Calculated results with some random noise added

Vacancy-mediated S diffusion on the O sublattice in θ-Al2O3 (charge state +2) was studied in approximate r2SCAN, where its migration energy barrier along the [0 1 0] direction equals 2.11 eV. Mg on Ga's site next to a vacancy of Ga in wurtzite GaN [P63mc] was studied in approximate HSE06 (remark: Mg_Ga–v_Ga can rearrange into a lower defect), where its binding energy (isolated defects minus complex) for Mg_Ga′ + Vac_Ga′ -> (Mg_Ga-Vac_Ga)′′ equals -0.09 eV. The Ba_Hf-F_i complex in monoclinic HfO2 was studied in approximate HSE06 (remark: Ba_Hf–F_i can rearrange into a lower defect), where its (3−/−) CTL above the VBM equals 2.07 eV. The La_Zr-Sr_Zr complex in monoclinic ZrO2 was studied in approximate HSE06 (remark: the host may rearrange around La_Zr–Sr_Zr(0); the host may rearrange around Sr_Zr(0)), where its binding energy (isolated defects minus complex) for La_Zr^× + Sr_Zr^× -> (La_Zr-Sr_Zr)^× equals 0.87 eV. The F_C-Ge_Si complex in 4H-SiC was studied in approximate HSE06, where its binding energy (isolated defects minus complex) for neutral pair from neutral constituents equals 0.24 eV. Within approximate HSE06, the B_Si-C_Si complex in Si is found to have a binding energy (isolated defects minus complex) for neutral pair from neutral constituents of -0.73 eV. Within approximate HSE06, the F_S-Vac_S complex in 2H-MoS2 [P6_3/mmc] is found to have a (−/0) CTL below the CBM of 0.33 eV. Ta on Hf's site next to Y on Zr's site in HfZrO4 [Pc] (an ordered alloy) was studied in approximate HSE06, where its binding energy (isolated defects minus complex) for Ta_Hf^• + Y_Zr′ -> (Ta_Hf-Y_Zr)^× equals 0.22 eV. The Hf_Ga-S_O complex in monoclinic Ga2O3 was studied in approximate HSE06, where its (+/3+) CTL above the VBM equals 1.61 eV.